Output of a DFT surrogate for known or invented materials (not first-principles results):

Calculations on Zn6GeSn2Se12 (space group #14) with ML-r2SCAN yield a bulk modulus B0 of 33.1 GPa.
Calculations on Sc at the Mg position (Sc(Mg)) in alpha-MgSO4 with ML-r2SCAN with HSE06 band edges (remark: further charges may be stable) yield a trap level Et − Ev (1-/0) of 5.68 eV.
With ML-r2SCAN with HSE06's shift, we obtain for amorphous Sn88In6W6 oxide (remark: a learned potential made the glass; this method failed a lab check) a predicted optical band gap (Tauc) of 2.55 eV.
With ML-RPBE, we obtain for the (131) face of Ba6AsN (space group #12) a RPBE ΔE_ads(*H) of -0.62 eV.
Calculations on the interface of In0.125Ga0.875As0.8125P0.1875 with Ga0.1875Al0.8125As on GaAs(001) with ML-HSE06+SOC (remark: this method failed a lab check) yield a band offset CBM(Al0.8125Ga0.1875As) − CBM(In0.125Ga0.875As0.8125P0.1875) of 0.24 eV.
With ML-r2SCAN+rVV10 with HSE06 band edges, we obtain for the Sn(100)/layered boron nitride-type BN(0001) interface an electron injection barrier of 2.94 eV.
Calculations on VSnSe4 (space group #12) with ML-r2SCAN+rVV10 yield a heat of formation of -0.58 eV atom⁻¹.
With ML-HSE06, we obtain for Y2Ti2Si3S2O9 (space group #12) a high-frequency relative permittivity of 4.16.
With ML-HSE06+SOC, we obtain for AlAs0.4375P0.5625/GaAs0.0625Sb0.9375 on In0.375Al0.625Sb(001) (remark: this method failed a lab check) a band offset VBM(AlAs0.4375P0.5625) − VBM(GaAs0.0625Sb0.9375) of -0.77 eV.
With ML-r2SCAN, we obtain for P2(SO3)2·H2O (space group Pbcn) a hole effective mass mp* of 5.5 m_e.
With ML-r2SCAN, we obtain for Co0.65Zr0.14Si0.04P0.17 amorphous alloy (remark: a learned potential made the glass) a formation energy E_f of -0.33 eV atom⁻¹.
Calculations on amorphous carbon-hydrogen (48 at.% C and 52 at.% H, ρ = 2.065 g/cm³) with ML-r2SCAN+rVV10 (remark: a learned potential made the glass) yield a formation energy E_f of 0.13 eV atom⁻¹.
Calculations on HGaO2 (space group Pna21) with ML-r2SCAN yield a directionally averaged lattice thermal conductivity κl at 300 K for a monoisotopic composition (Peierls–Boltzmann equation, r2SCAN) of 9.9 W/(m K).
With ML-PBEsol, we obtain for the (100) surface of BaCuSi (space group P213) a work function φ of 2.93 eV.
Calculations on Mg3Zr21Sc7N37 (space group #167) with ML-r2SCAN yield a low-frequency dielectric constant of 61.3.
Calculations on the Ag(110)/ML antimonene junction with ML-r2SCAN+rVV10 yield an ideal work of separation (unrelaxed) of 0.91 J/m².
Calculations on amorphous silicon lanthanum aluminum oxynitride (La/(Si+La+Al) = 0.35, Al/(Si+La+Al) = 0.12, N/(N+O) = 0.08) with ML-r2SCAN (remark: a learned potential made the glass) yield an energy of formation of -3.09 eV atom⁻¹.
Calculations on the W_Ni–Ni_W double antisite in NiWO4 (space group #12) (charge: 0) with ML-r2SCAN+U yield a formation energy of a close antisite pair of 4.60 eV.
With ML-HSE06+SOC, we obtain for Si0.5625Ge0.3125Sn0.125/In0.4375Ga0.5625P on GaAs(110) (remark: this method failed a lab check) a band offset VBM(Si0.5625Ge0.3125Sn0.125) − VBM(In0.4375Ga0.5625P) of 0.75 eV.
With ML-r2SCAN, we obtain for Hf3Ba on amorphous ZrO2 with 2 O/nm² between them (remark: a learned potential made the glass) a work of separation W_sep without relaxation of 3.34 J/m².
With ML-r2SCAN, we obtain for the (131) face of ScNb5Ta6 (space group #12) a surface formation energy of 2.26 J/m².
Calculations on Al0.5625Ga0.4375As/AlAs0.6875P0.3125 on GaAs(001) with ML-HSE06+SOC (remark: this method failed a lab check) yield a band offset VBM(Al0.5625Ga0.4375As) − VBM(AlAs0.6875P0.3125) of 0.37 eV.
With ML-RPBE, we obtain for the (001) face of Zr13Sc20CN28 (space group #1) a RPBE ΔE_ads(*N) of -0.33 eV.
With ML-r2SCAN+rVV10, we obtain for Sr4ZrP4 (space group #2) a directionally averaged lattice thermal conductivity κl at 300 K for a monoisotopic composition (Peierls–Boltzmann equation, r2SCAN) of 2.35 W/(m K).
With ML-HSE06, we obtain for the (100) face of ordered Ga0.25Al0.75P (space group #215) (from the bulk band edges) an ionization energy of 5.80 eV.
Calculations on amorphous silicon magnesium oxynitride (Mg/(Si+Mg) = 0.38, N/(N+O) = 0.19) with ML-r2SCAN+rVV10 (remark: a learned potential made the glass) yield a mass density of 2.76 g/cm³.
With an ML model of a dielectric-dependent hybrid+SOC, we obtain for the interface of PbHfO3 with SrSn0.25Zr0.75O3 on GdScO3(001) (remark: this method failed a lab check) a band offset VBM(PbHfO3) − VBM(SrZr0.75Sn0.25O3) of 1.38 eV.
Calculations on amorphous Ge37In14Te49 with ML-r2SCAN+rVV10 (remark: a learned potential made the glass) yield a Young's modulus E of 31.0 GPa.
With ML-r2SCAN, we obtain for the (001) surface of K3Nd(PO4)2 (space group C2) (remark: 4f levels left out) an ionization energy of 5.06 eV.
With ML-RPBE, we obtain for the (1-10) face of Sc6Nb3C8 (space group #1) a RPBE ΔE_ads(*H) of -1.07 eV.
Calculations on a neutral missing S atom (v(S)) in BaScCuThS5 (space group #8) (S-rich regime) with ML-r2SCAN yield a defect formation energy of 3.52 eV.
With ML-r2SCAN, we obtain for the amorphous SiO2/HfO2 interface modified by an oxide layer of 75 at.% Po and 25 at.% Sr on a cation basis (remark: a learned potential made the glass; this method failed a lab check; the HfO2 is largely crystalline) a Vth shift of -0.943 V.